Crystal; Symmetry; System; Method; Migration barrier [eV]
orthorhombic Cu2GeS3; Cmc21; germanium interstitial migration, ion charge: 2, path: the easiest; ML-HSE06 on a learned potential's paths; 0.44
Ca2Ta2O7; Fd-3m; Ca migration by the interstitial mechanism, charge: 2, path: the easiest; ML-r2SCAN on a learned potential's paths; 1.22
orthorhombic MoCoC; Pnma; cobalt interstitial migration, path: the easiest; ML-r2SCAN on a learned potential's paths; 1.05
Bi2Te3; R-3m; Te migration by the vacancy mechanism, charge: -2, path: the easiest; ML-HSE06 on a learned potential's paths; 1.14
pyrite CuS2; -; vacancy-mediated sulfur self-diffusion, path: the easiest; ML-r2SCAN on a learned potential's paths; 1.08
WRh3; P63/mmc; Rh migration by the vacancy mechanism, path: the easiest; ML-r2SCAN on a learned potential's paths; 2.31
AlVO4; I41/amd; Al migration by the interstitial mechanism, charge: 3, path: the easiest; ML-HSE06 on a learned potential's paths; 1.01
cubic ordered Cd0.875Hg0.125Te; F-43m; tellurium interstitial migration, path: the easiest; ML-HSE06 on a learned potential's paths; 0.28